Properties predicted by machine learning for real and hypothetical materials (not simulated directly).

Q: What does ML-DD-RSH-CAM give for Te on Al's site in NiAl2Te4 [R-3m] (remark: further charges may be stable)?
A: The (0/+) charge transition level above the VBM is 0.37 eV.

Q: What does ML-r2SCAN+rVV10 with HSE06 band edges give for antimony substituting for germanium in GeSe2 (germanium diselenide) [P2_1/c, No. 14] (remark: further charges may be stable)?
A: The (0/+) charge transition level above the VBM is 1.12 eV.

Q: What does ML-HSE06 give for Fe on Mg's site in Mg3SeS2 [Immm] (remark: further charges may be stable)?
A: The (0/+) charge transition level above the VBM is 0.70 eV.

Task: estimate the ML-r2SCAN+rVV10 with HSE06 band edges result for phosphorus substituting for sulfur in As2S5 (arsenic pentasulfide) [P-1, No. 2] (remark: further charges may be stable).
Answer: (0/+) charge transition level above the VBM 0.72 eV

Task: estimate the ML-DD-RSH-CAM result for hydrogen in an interstitial position in In2MoO6 [P4_2/mnm, No. 136] (remark: further charges may be stable).
Answer: (0/+) charge transition level above the VBM 2.65 eV

Task: estimate the ML-HSE06 result for aluminum substituting for silicon in CuSi26C27 [F-43m, No. 216] (remark: further charges may be stable).
Answer: (0/+) charge transition level above the VBM 0.05 eV

Q: What does ML-r2SCAN with HSE06 band edges give for O vacancy in BaMgO2 [Cmcm] (remark: further charges may be stable)?
A: The (0/+) charge transition level above the VBM is 3.46 eV.

Task: estimate the ML-r2SCAN with HSE06 band edges result for yttrium substituting for calcium in CaZrS3 (calcium zirconium sulfide) [Pnma, No. 62] (remark: further charges may be stable).
Answer: (0/+) charge transition level above the VBM 2.05 eV

Task: estimate the ML-DD-RSH-CAM result for aluminum on the germanium site in Al4GeO8 [Cmc2_1, No. 36] (remark: further charges may be stable).
Answer: (0/+) charge transition level above the VBM 1.39 eV

Q: What does ML-HSE06 give for tellurium on the arsenic site in CoGa3As2Te2 [P-4m2, No. 115] (remark: further charges may be stable)?
A: The (0/+) charge transition level above the VBM is 0.96 eV.

Q: What does ML-HSE06 give for thorium substituting for cadmium in Ag2CdGeTe3S [Cm, No. 8] (remark: further charges may be stable)?
A: The (0/+) charge transition level above the VBM is 0.69 eV.

Task: estimate the ML-HSE06 result for yttrium substituting for cerium in Li2CeS3 [C2/c, No. 15] (remark: further charges may be stable).
Answer: (0/+) charge transition level above the VBM 0.44 eV